Estimates, from a fitted model

The ML-estimated band gap of FeO8RbTe3 [P-1, #2], for what it's worth, is 2.41 electronvolts.
The ML-estimated band gap of Hg3IPSe4, for what it's worth, is 1.52 electronvolts.
The ML-estimated band gap of Ga2GeLi2Se6, for what it's worth, is 2.87 electronvolts.
The ML-estimated band gap of Se3Y2 [Imm2, #44], for what it's worth, is 2.22 electronvolts.